At the ML-r2SCAN level, the lanthanum iridium palladium antimonide LaIrPdSb2 (space group P4/nmm) shows a rigidity modulus of 36.5 GPa.
At the ML model of a dielectric-dependent hybrid + spin-orbit coupling level, the interface of β-Al1.25In0.25Ga0.5O3 with β-(Al0.125Ga0.875)2O3 (substrate: β-Al0.5Ga1.5O3(001)) (remark: this method failed a lab check) shows a ΔEv (first layer relative to the second layer) of -0.19 eV.